Q: What does ML-r2SCAN+rVV10 with HSE06 band edges give for ML SnS2 in contact with Ta(110) (remark: this method failed a lab check)?
A: The electron Schottky barrier is 1.1 eV.

Task: estimate the ML-DFT (r2SCAN) result for hexagonal ScZrB4 (P6/mmm).
Answer: bulk modulus B0 221 GPa

Q: What does an ML model of a learned potential give for amorphous La39Al34Sb27 oxide?
A: The mass density ρm is 4.9 g/cc.

Task: estimate the ML-r2SCAN+rVV10 with HSE06 band edges result for a W(110)/Sr2TiO4(001) stack.
Answer: electron Schottky barrier -0.2 eV

Q: What does ML-r2SCAN+rVV10 give for Mo2CO4F (Pmn21)?
A: The formation energy per atom is -1.9 eV atom⁻¹.

Task: estimate the ML-r2SCAN+rVV10 with HSE06 band edges result for orthorhombic PtGe(001) on a tetragonal Cu2WS4(001) substrate (remark: this method failed a lab check).
Answer: electron Schottky barrier 0.5 eV

Q: What does ML-DFT (r2SCAN) give for a rhombohedral Sn7PbS8(11-23) slab (R3)?
A: The VBM depth below vacuum is 4.9 eV.

Q: What does ML-RPBE give for an orthorhombic Sn3GaNbMgAs4(010) slab (Imm2)?
A: The ΔE_H (RPBE) is 0.0 eV.